Surrogate-model predictions

cubic Ta(110) on orthorhombic PrScO₃(100) was studied in ML-r2SCAN+rVV10 (remark: this method failed a lab check: work of separation), where its interface separation energy equals 2.26 J/m^2.